Estimates from a network trained on simulations for materials that may not exist (not first-principles results)

Calculations on a MgCu2/cadmium selenide (0001) stack with ML-r2SCAN with HSE06 band edges (remark: this method failed a lab check) yield an n-type Schottky barrier height of -0.36 eV.
Calculations on the (11-2) surface of Al2Te3 [Cc] with ML-DFT (r2SCAN) yield a surface energy of 0.37 J/m2.
With ML-r2SCAN with hybrid band edges, we obtain for amorphous SrO on Ga2AsP (remark: a learned potential made the glass; this method failed a lab check) a conduction-edge offset (SrO minus Ga2AsP) of 0.66 eV.
With ML-DFT (r2SCAN), we obtain for Ba2Ir3ZnGe4 [P-4m2] a bulk modulus K of 101 GPa.
Calculations on Ce2Fe17Te2C [C2/m, monoclinic] with ML-DFT (r2SCAN) yield a plasma energy ħω_p of 2.00 eV.
With ML-r2SCAN+D3, we obtain for non-crystalline Ge30S30Se5Si35 (remark: a learned potential made the glass) an E_form of -0.19 eV/atom.
Calculations on Zr on O's site in AlVO4 [I-4] with ML-r2SCAN with HSE06 band edges (remark: further charges may be stable) yield a (0/+1) charge transition level above the VBM of 3.80 eV.
With ML-r2SCAN+rVV10, we obtain for the selenium dioxide (100)/BBO(11-20) interface (remark: this method failed a lab check) a work of separation (WoS) of 0.44 J/m2.
Calculations on MnAs4Se7 [Cm] with ML-hybrid DFT (HSE06) yield a predicted band gap Eg of 1.02 eV.
Calculations on Li8CdSiHg3Ge3Se16 [P21, monoclinic] with ML-r2SCAN+rVV10 yield a modulus of rigidity (G) of 14.4 GPa.
With an ML model of a dielectric-dependent hybrid with spin–orbit coupling, we obtain for the β-In0.5Ga1.5O3/β-Al0.75In0.25GaO3 interface (substrate: β-AlGaO3(010)) (remark: this method failed a lab check) a VBM of β-In0.5Ga1.5O3 relative to β-Al0.75In0.25GaO3 of 0.05 eV.
Calculations on the (201) surface of Ni7PdAl2 [P4/m] with ML-DFT (r2SCAN) yield a work function Φ of 4.75 eV.
With ML-r2SCAN+rVV10, we obtain for amorphous Si62Ge38 oxide (remark: a learned potential made the glass) a modulus of elasticity in tension of 58 GPa.
With ML-r2SCAN+rVV10, we obtain for CdGaSb2As [C2/c, monoclinic] a bulk modulus K of 50.5 GPa.
With ML-r2SCAN+rVV10, we obtain for 2L-SrSb2H12 (remark: this method failed a lab check) a reversible work of separation per unit interface area of 0.262 J/m2.
With ML-DFT (r2SCAN), we obtain for a neutral vacancy on the Ca sublattice in Ca2Cu3As [Fmmm, orthorhombic] (under calcium-rich conditions) an E_f of 2.81 eV.
Calculations on monolayer GeS on Sn(101) with ML-r2SCAN+rVV10 yield a work per unit area to rigidly separate the interface of 0.46 J/m2.
With ML-r2SCAN+rVV10, we obtain for R-3c InBO3(10-11) on C2/c SrSiO3(100), fit 2 (remark: this method failed a lab check) a work of separation (WoS) of 1.22 J/m2.
Calculations on amorphous Mo55Ge30Na15 oxide with ML-r2SCAN+rVV10 (remark: a learned potential made the glass) yield a ρ of 4.26 g/cm3.
With ML-r2SCAN+rVV10 with HSE06 band edges, we obtain for ruthenium(0001)/nickel oxide (100) (remark: this method failed a lab check) an n-type Schottky barrier height of 2.56 eV.
Calculations on an AuZn/zinc oxide (10-10) stack with ML-r2SCAN with HSE06 band edges (remark: this method failed a lab check) yield an n-type Schottky barrier height of 0.05 eV.
With ML-DFT (PBEsol), we obtain for Ti2SnC (10-12) [P63/mmc, hexagonal] a work function Φ of 3.47 eV.
With ML-r2SCAN+rVV10, we obtain for the (110) surface of Mo [Im-3m] a surface energy of 3.35 J/m2.
Calculations on BaAuTe3 (001) [P21, monoclinic] with ML-r2SCAN+rVV10 yield a work function Φ of 4.69 eV.